compound & theory & remark & electron barrier [eV] \\
\hline
I41md TaP(001) on P21/c Ba3As14(001) & ML-r²SCAN+rVV10 with HSE06 band edges & this method failed a lab check & 1.02 \\
Pm-3m MgAu(111) on I41/amd ThSiO4(110) & ML-r²SCAN+rVV10 with HSE06 band edges & this method failed a lab check & 1.77 \\
HfSiS (001) contact to InPO$_4$ (011) & ML-r²SCAN+rVV10 with HSE06 band edges & this method failed a lab check & 0.83 \\
YPd$_3$ (110) contact to BP (110), coincidence cell 2 & ML-r²SCAN+rVV10 with HSE06 band edges & this method failed a lab check & 1.33 \\